Estimates for ideal, clean interfaces

With ML-predicted r2SCAN+rVV10, we obtain for a tetragonal MnIr (110)/cubic yttrium dihydride (111) junction a work of separation W_sep of 2.68 J m-2.
With ML-predicted r2SCAN+rVV10, we obtain for R-3m Y2C(0001) on Fm-3m Pt(100) a work of separation W_sep of 4.88 J m-2.
With ML-predicted r2SCAN+rVV10, we obtain for a bcc sodium (100)/cubic TiPtGe (100) junction (remark: this method failed a lab check: work of separation) a work of separation W_sep of 1.51 J m-2.
With ML-predicted r2SCAN+rVV10, we obtain for a rhombohedral LiPb (10-11)/orthorhombic platinum monogermanide (001) junction a work of separation W_sep of 1.78 J m-2.
With ML-predicted r2SCAN+rVV10, we obtain for a L12 ThRh3 (111)/monoclinic HZO (10-2) [ferroelectric hafnia (210)] junction (remark: this method failed a lab check: work of separation) a work of separation W_sep of 1.77 J m-2.
Calculations on a rhombohedral RbHoS2 (10-14)/hexagonal SrAgP (10-10) junction with ML-predicted r2SCAN+rVV10 yield a work of separation W_sep of 0.71 J m-2.
Calculations on P42/mnm MoO2(101) on R-3c Cr2O3(01-12) with ML-predicted r2SCAN+rVV10 (remark: this method failed a lab check: work of separation) yield a work of separation W_sep of 3.4 J m-2.
Calculations on a rhombohedral Bi2Te2Se (0001)/tetragonal iron trigallide (111) junction with ML-predicted r2SCAN+rVV10 yield a work of separation W_sep of 0.69 J m-2.